Estimates for ideal, clean interfaces

We ran estimated r2SCAN+rVV10 on ZrMo2(110) (Fd-3m) on a NiSb(10-10) (P63/mmc) substrate and found that its work of separation is 3.61 J m-2. When BaPd(111) (Cmcm) on a GeAsSe(001) (Pnna) substrate is calculated with estimated r2SCAN+rVV10 (remark: this method failed a lab check: work of separation), the work of separation is 0.91 J m-2. When RbNdS2(10-14) (R-3m) on an InSb(110) (F-43m) substrate is calculated with estimated r2SCAN+rVV10, the work of separation is 0.37 J m-2. When HfB2(10-11) (P6/mmm) on a K2Pt(110) (Fm-3m) substrate is calculated with estimated r2SCAN+rVV10 (remark: this method failed a lab check: work of separation), the work of separation is 1.57 J m-2. When ErAs(100) (Fm-3m) on a ScB2(10-11) (P6/mmm) substrate is calculated with estimated r2SCAN+rVV10, the work of separation is 1.67 J m-2. When AlInP2(001) (P-4m2) [zincblende (100)] on a PbS(100) (Fm-3m) substrate is calculated with estimated r2SCAN+rVV10, the work of separation is 0.61 J m-2. When ZrGe2(010) (Cmcm) on a MnPt(110) (P4/mmm) substrate is calculated with estimated r2SCAN+rVV10, the work of separation is 3.74 J m-2. We ran estimated r2SCAN+rVV10 on PbS(111) (Fm-3m) on a Ba3In2O6(001) (I4/mmm) substrate and found that its work of separation is 0.46 J m-2.